Estimated by a model fitted to DFT

bixbyite In2O3 (Ia-3), nearest-neighbour pair of the Na interstitial and Be on the In sublattice
functional: ML-HSE06
binding energy (positive if they attract) (between neutral defects): 2.42 eV

Hf0.5Zr0.5O2 in hafnia's polar orthorhombic form, with Hf and Zr in alternate (001) planes, Ga substituting for Hf with Be occupying one Hf site as its nearest neighbour
functional: estimated HSE06
binding energy at E_F = the host's own trapped hole's level: 1.03 eV

wurtzite ZnO (P63mc), P on Zn's site next to Y on Zn's site
functional: ML-estimated HSE06
charge-conserving binding energy for P_Zn(+1) + Y_Zn(+1) → P_Zn–Y_Zn(+2): -0.12 eV

4H-SiC, defect pair of In substituting for Si and vanadium substituting for Si
functional: ML-estimated HSE06
Eb (In_Si′ + vanadium_Si^{•} ⇌ (In_Si-vanadium_Si)^{×}, positive means attraction): 0.7 eV

monoclinic HfO2 (P21/c), nearest-neighbor pair of a potassium atom at an interstitial site and an Y_Hf substitution
functional: ML-HSE06
charge-neutral pair binding energy: 5.44 eV

SiGe, ordered as zinc blende (the real alloy is random), 1NN complex of the Be_Ge substitutional defect with the O-on-Si substitution
functional: ML-HSE06
binding energy (positive if they attract) (Be_Ge(-2) + O_Si(0) → Be_Ge–O_Si(-2)): 0.77 eV

c-Si, Pt on Si's site next to Ti on Si's site
functional: estimated HSE06
reaction energy gain for Pt_Si(-1) + Ti_Si(0) → Pt_Si–Ti_Si(-1): 0.52 eV

beta-Ga2O3 (C2/m), F_i-O_i complex
functional: surrogate HSE06
complex binding energy, F_i(-1) + O_i(-2) → F_i–O_i(-3): 0.05 eV

zinc-blende ZnS, N-on-S substitution and one S atom in an interstitial position side by side
functional: ML-HSE06
charge-neutral pair binding energy: 1.72 eV

θ-Al2O3, complex of Cl replacing an O atom and S on the O site
functional: surrogate HSE06
binding energy (positive if they attract) (Cl_O(-1) + S_O(0) → Cl_O–S_O(-1)): 0.57 eV

monoclinic ZrO2 (P21/c), Li replacing a Zr atom paired with an extra, interstitial Be atom
functional: surrogate HSE06
binding energy of the +2 complex: 0.95 eV

diamond-cubic Ge (Fd-3m), single S atom replacing Ge immediately neighbouring Mn at an interstitial site
functional: ML-predicted HSE06
pair binding energy at total charge +1: 1.44 eV

wurtzite GaN, La replacing a Ga atom next to a N_i interstitial
functional: ML-HSE06
binding energy with pair and constituents neutral: 0.26 eV

Cu2O (Pn-3m), Cr interstitial paired with the Ni_Cu substitutional defect at nearest-neighbour distance
functional: ML-estimated HSE06
binding energy (positive if they attract) (Ni_Cu(0) + Cr_i(0) → Ni_Cu–Cr_i(0)): 0.85 eV

bulk hexagonal BN, nearest-neighbour pair of F on the N sublattice and a single Al atom replacing B
functional: estimated HSE06
binding energy (Fermi level at the conduction band's bottom): 2.47 eV

zinc-blende GaAs, nearest-neighbour configuration of H at an interstitial site and Ta occupying one Ga site
functional: estimated HSE06
complex binding energy for total charge +1: 1.05 eV